ML-r²SCAN predicts that Ba2Na13Cu3Pb3O18 [#9] has a splitting between the top valence band and the next same-spin band of 0.01 eV. ML-r2SCAN+U predicts that MnTiO4 (manganese titanium oxide) [#13] has a splitting between the top valence band and the next same-spin band of 0.03 eV.